- Ag4As12Zn [P21/c]: ML-r²SCAN electronic permittivity by r2SCAN 15.2
- Ag2BV4 [P-6m2]: ML-r²SCAN shear modulus 61 GPa
- amorphous Se-Ge-As (16 at.% Ge and 10 at.% As, balance Se): ML-r2SCAN+rVV10 (remark: a learned potential made the glass) formation energy -0.08 eV/atom
- CaBi2 on a c-BN(001) substrate: ML-r2SCAN with HSE06 band edges (remark: this method failed a lab check) electron barrier 3.28 eV
- 1L WSSe (Se side down) on an Al(110) electrode: ML-r2SCAN+rVV10 unrelaxed work of separation 0.48 J/m²
- Ca2GeRb2Te [Pmc21]: ML-r2SCAN+rVV10 bulk modulus 20.5 GPa
- SrHf(NdO3)2 [R-3]: ML-r²SCAN mean lattice thermal conductivity with one isotope of each element at 300 K by the Boltzmann equation in r2SCAN 2.18 W/(m K)
- InAlN (In content 25%)/AlGaN (Al content 43.75%) heterojunction, strained to ZnO (0001): ML-HSE06 + spin-orbit coupling (remark: this method failed a lab check) electron barrier from the first layer into the second 0.34 eV
- Ti4Sn3TeO13 [R3m]: ML-r2SCAN+rVV10 bulk modulus 135 GPa
- ordered Ba1.2Ca0.8LiAlSn2 [Pmmm]: ML-r2SCAN+rVV10, quasi-harmonic to first order mean linear thermal expansion at 300 K by r2SCAN 16.0 10⁻⁶/K
- La3Nd2Y6Te13 [P4/mbm]: ML-r2SCAN+rVV10 formation energy -1.71 eV/atom
- Mn11Rh15TiV6 [I-4m2]: ML-r²SCAN mean linear thermal expansion at 300 K 9.7 ppm/K
- Au6SbSn [I4/mmm], (101) surface: ML-r²SCAN work function 4.72 eV
- AlHf on amorphous Al2O3: ML-r²SCAN (remark: a learned potential made the glass) unrelaxed work of separation 2.22 J/m²
- amorphous W-Nb-O (cation ratio W:Nb = 88:12): ML-r²SCAN (remark: a learned potential made the glass) static dielectric constant 13.0
- β-AlIn0.5Ga0.5O3/β-AlIn0.25Ga0.75O3 heterojunction, strained to β-Al0.5Ga1.5O3 (010): an ML model of a dielectric-dependent hybrid + spin-orbit coupling (remark: this method failed a lab check) electron barrier from the first layer into the second 0.65 eV